formula; symmetry; system; functional; remark; electron affinity [eV]
La2Ge3N4; P-421m; (100) face, from the bulk band edges; ML-HSE; -; 2.51
KTmS2; R-3m; (10-14) face, from the bulk band edges; ML-HSE; 4f levels left out; 2.13
Ba3Bi2S6; C2/m; (001) face, from the bulk band edges; ML-HSE; -; 3.74
LiBa2AlS4; P21/m; (10-1) face, from the bulk band edges; ML-HSE; -; 1.54
K2BaThSe4; P2/m; (001) face, from the bulk band edges; ML-r²SCAN+rVV10; -; 0.79
Rb2LiNbS4; Fddd; (001) face, from the bulk band edges; ML-HSE; -; 2.22
Li3Cd2SbO6; Cm; (010) face, from the bulk band edges; ML-r²SCAN; -; 4.03
In2WO6; P42/mnm; (001) face, from the bulk band edges; ML-HSE; -; 3.52
CaLa2As2O7; R32; (0001) face, from the bulk band edges; ML-HSE; -; 0.19
NdAl3In4Ga6O21; P42/mmc; (001) surface, from the bulk band edges; ML-HSE; 4f levels left out; 3.32
SbGaGeS4; I-4; (110) surface, from the bulk band edges; ML-HSE; -; 3.75
CaSr2TiO5; Immm; (012) face, from the bulk band edges; ML-HSE; -; 1.35
ScAg7O12; Im-3; (110) face, from the bulk band edges; ML-HSE; -; 5.80
K4Hf(NO2)6; R-3; (0001) face, from the bulk band edges; ML-r²SCAN; -; 2.01
Fr3CoBr5; I4/mcm; (100) face, from the bulk band edges; ML-r²SCAN+U+rVV10; -; 2.71
Rb2KTbCl6; Fm-3m; (110) face, from the bulk band edges; ML-HSE; 4f levels left out; 1.51
ZrWO4; Cmmm; (111) face, from the bulk band edges; ML-HSE; -; 3.45
carbon bisulfide; P-3m1; (0001) face, from the bulk band edges; ML-r²SCAN+rVV10; -; 4.19
Zn3Al2As4; C2/c; (110) face, from the bulk band edges; ML-r²SCAN; -; 3.74
Sr6Te2Se3S; C2/m; (10-1) surface, from the bulk band edges; ML-HSE; -; 2.22
TlGaTeS; I212121; (102) surface, from the bulk band edges; ML-r²SCAN; -; 3.83
Lu6Si4O17; P2/c; (001) surface, from the bulk band edges; ML-HSE; -; 0.76
strontium selenite; P21/m; (10-2) face, from the bulk band edges; ML-r²SCAN; -; 1.97
TlHF2; Pnnm; (110) surface, from the bulk band edges; ML-HSE; -; 1.99